## monoclinic Ta3HfC2 (space group Pm)
ML-r2SCAN meta-GGA results
estimated E_g: 0.0 eV

## monoclinic Os2Cs3P3 (space group P21/m)
ML-r2SCAN meta-GGA results
plasma frequency ω_p: 1.6 eV

## MgIn on top of diamond(111)
ML-r2SCAN with HSE06 band edges results
remark: this method failed a lab check
n-SBH: 4.3 eV

## Li20Al4H7F25 (space group R3), (21-31) surface
ML-r2SCAN+rVV10 results
surface energy: 0.6 J m-2

## a-As-Se-Ge (34 at.% Se and 30 at.% Ge, balance As)
ML-r2SCAN+rVV10 results
remark: a learned potential made the glass
mass density ρ_m: 4.7 g/cm³

## amorphous Sr53Zr47 oxide
ML-r2SCAN with HSE06's shift results
remark: a learned potential made the glass; this method failed a lab check
estimated E_g (Tauc): 5.2 eV

## orthorhombic NbCu2KS4 (space group Ama2), V_S
ML-DD-RSH-CAM results
remark: further charges may be stable
donor level (+/0) above E_v: 1.7 eV

## monolayer α-In2Se3 (octahedral In down) on Fe(110)
ML-r2SCAN+rVV10 results
W_ad (unrelaxed): 3.9 J m-2